Machine-learning estimates, not calculations

* elemental silicon, Au–Cu defect pair (Au(Si)–Cu(i)): ML-estimated hybrid DFT (HSE06) pairing energy for EF at the VBM (positive if bound) 0.31 eV
* monoclinic gallia, C–vacancy defect pair (C(Ga)–V(O)): ML-predicted hybrid DFT (HSE06) pairing energy for Fermi level at the host's own trapped hole's level (positive if bound) 0.66 eV
* α-aluminium oxide, Ga–K defect pair (Ga(Al)–K(i)): ML-predicted hybrid DFT (HSE06) pairing energy for neutral pair from neutral constituents (positive if bound) 1.16 eV
* A-lanthanum(III) oxide, In–Sr defect pair (In(La)–Sr(La)): ML-estimated hybrid DFT (HSE06) pairing energy for EF at the CBM (positive if bound) -0.07 eV
* carbon [Fd-3m], Cr–Cr defect pair (Cr(i)–Cr(i)): ML-hybrid DFT (HSE06) pairing energy for neutral pair from neutral constituents (positive if bound) 3.58 eV
* zinc-blende CdTe [F-43m], Ag on Cd's site next to interstitial O: surrogate hybrid DFT (HSE06) pairing energy for EF at midgap (positive if bound) 0.05 eV
* cubic boron nitride, F–Y defect pair (F(N)–Y(B)): ML-hybrid DFT (HSE06) pairing energy for EF at the VBM (positive if bound) 1.4 eV
* bixbyite indium sesquioxide [Ia-3], O–S defect pair (O(In)–S(O)): ML-estimated hybrid DFT (HSE06) pairing energy for neutral pair from neutral constituents (positive if bound) 2.14 eV
* molybdenite (molybdenum(IV) sulfide) [P63/mmc], Ti–Fe defect pair (Ti(Mo)–Fe(i)): ML-estimated hybrid DFT (HSE06) pairing energy for Ti(Mo)^2- + Fe(i)^+ -> (Ti(Mo)-Fe(i))^- (positive if bound) 1.14 eV
* rutile stannic oxide, Ca–Be defect pair (Ca(Sn)–Be(i)): ML-hybrid DFT (HSE06) pairing energy for neutral pair from neutral constituents (positive if bound) 6.15 eV
* 4H-carborundum, Te–Ti defect pair (Te(C)–Ti(C)): estimated hybrid DFT (HSE06) pairing energy for Te(C)^2+ + Ti(C)^0 -> (Te(C)-Ti(C))^2+ (positive if bound) 0.33 eV
* HfO2 [Pca21], Re on Hf's site next to interstitial Fe: ML-predicted hybrid DFT (HSE06) pairing energy for Re(Hf)^+ + Fe(i)^+ -> (Re(Hf)-Fe(i))^2+ (positive if bound) 0.18 eV
* zinc-blende Si0.5Ge0.5, Mg–O defect pair (Mg(Ge)–O(i)), an ordered alloy: estimated hybrid DFT (HSE06) pairing energy for neutral pair from neutral constituents (positive if bound) 1.39 eV
* 2H-tungsten disulphide, Br–Ge defect pair (Br(S)–Ge(W)): ML-estimated hybrid DFT (HSE06) pairing energy for neutral pair from neutral constituents (positive if bound) 1.91 eV
* α-quartz germanium oxide [P3121], Ca–Mg defect pair (Ca(Ge)–Mg(Ge)): estimated hybrid DFT (HSE06) pairing energy for Ca(Ge)^- + Mg(Ge)^- -> (Ca(Ge)-Mg(Ge))^2- (positive if bound) 1.39 eV
* α-quartz silicon dioxide [P3221], Na–Na defect pair (Na(i)–Na(i)): ML-estimated hybrid DFT (HSE06) pairing energy for Na(i)^+ + Na(i)^+ -> (Na(i)-Na(i))^2+ (positive if bound) -1.08 eV
* zinc-blende GaAs [F-43m], interstitial C next to interstitial F: estimated hybrid DFT (HSE06) pairing energy for neutral pair from neutral constituents (positive if bound) 1.23 eV
* zinc(II) oxide, Si–Cr defect pair (Si(Zn)–Cr(i)): surrogate hybrid DFT (HSE06) pairing energy for Si(Zn)^2+ + Cr(i)^+ -> (Si(Zn)-Cr(i))^3+ (positive if bound) -0.95 eV
* baddeleyite (zirconium oxide), Ta–Cu defect pair (Ta(Zr)–Cu(i)): ML-hybrid DFT (HSE06) pairing energy for Ta(Zr)^+ + Cu(i)^- -> (Ta(Zr)-Cu(i))^0 (positive if bound) 0.57 eV
* antiferrodistortive strontium titanium oxide, vacancy–C defect pair (V(O)–C(i)): estimated hybrid DFT (HSE06) pairing energy for V(O)^2+ + C(i)^2- -> (V(O)-C(i))^0 (positive if bound) 1.18 eV
* gallium(III) phosphide, B–C defect pair (B(Ga)–C(P)): ML-predicted hybrid DFT (HSE06) pairing energy for neutral pair from neutral constituents (positive if bound) -0.19 eV
* gallium(III) nitride, vacancy–Be defect pair (V(Ga)–Be(i)): surrogate hybrid DFT (HSE06) pairing energy for V(Ga)^0 + Be(i)^2+ -> (V(Ga)-Be(i))^2+ (positive if bound) 2.1 eV
* rhombohedral lanthanum aluminum oxide [R-3c], Si–Sn defect pair (Si(O)–Sn(Al)): ML-hybrid DFT (HSE06) pairing energy for neutral pair from neutral constituents (positive if bound) 2.41 eV
* zinc-blende InP [F-43m], C on In's site next to Ti on In's site: ML-predicted hybrid DFT (HSE06) pairing energy for C(In)^- + Ti(In)^0 -> (C(In)-Ti(In))^- (positive if bound) 0.32 eV